ML estimates for materials that may not exist (not first-principles results)

ML-r2SCAN+rVV10 shifted to the HSE06 gap gives Sr2CuO2ClBr (I4mm) a predicted absorption onset relative to the band gap of 0.598 eV.
ML-r2SCAN+rVV10 shifted to the HSE06 gap predicts that C20H24Ta8O6Cr6 (Cm) has a direct-transition absorption onset at α = 1 × 10⁴ cm⁻¹ of 1.96 eV.
ML-r2SCAN predicts that Au2(Se2S5)(SeS3)2 (C2/c) has an integrated IR intensity (strongest peak) of 488 km/mol.
ML-r2SCAN predicts that Y2In3Au3 (R32) has a CIELAB lightness of 82.5.
ML-r2SCAN predicts that a neutral vacancy on the molybdenum sublattice (V_Mo) in Sc3Mo2Al18 (Fd-3m) (Mo-rich) has a variation of the total magnetic moment of 0.00 μB.
ML-r2SCAN + spin-orbit coupling gives Tl2Ag2AtI3Br9Cl3 (P1) a spin splitting ΔCB of 28.9 meV.
ML-r2SCAN predicts that CaYIn3Hg (P2_1/m) has a cohesive energy per atom of 2.83 eV per atom.
ML-r2SCAN + spin-orbit coupling gives Ni5Sn2W2O13 (P-1) a magnitude of the valence-band spin splitting of 0.00 meV.